Estimates from a network trained on simulations (not simulated directly).

ML-r²SCAN run on Tb2AuZn3 [P21/m] finished: reflectance (450 nm) = 45.1 %
ML-r²SCAN run on Mo5Cu3 [Cmmm, no. 65] finished: reflectance (450 nm) = 60.3 %
ML-r²SCAN run on LaTiPd6 [P4/mmm, no. 123] finished: reflectance (450 nm) = 56.2 %
ML-r²SCAN run on Ba3Au3Zn2 [Cmcm, no. 63] finished: reflectance (450 nm) = 51.1 %
ML-r²SCAN run on ordered Ca0.5Ba0.5Au2 [Cmcm, no. 63] finished: reflectance (450 nm) = 44.4 %
ML-r²SCAN run on Ca4Sc5As7Se [R3m, no. 160] finished: reflectance (450 nm) = 36.3 %
ML-r²SCAN run on YMgCu2Si2 [P4/m, no. 83] finished: reflectance (450 nm) = 47.6 %
ML-r²SCAN run on CoNiAl2 [P4/mmm] finished: reflectance (450 nm) = 39.5 %
ML-r²SCAN run on YAgSn [P63/mmc, no. 194] finished: reflectance (450 nm) = 40.8 %
ML-r²SCAN run on TaFeRuSi [F-43m, no. 216] finished: reflectance (450 nm) = 49.1 %
ML-r²SCAN run on Pd2Ti3Ru3 [Pmmm] finished: reflectance (450 nm) = 60.6 %
ML-r²SCAN run on ordered Hf3.5Zr4.5Sc5Ni5 [Pmmm, no. 47] finished: reflectance (450 nm) = 51.7 %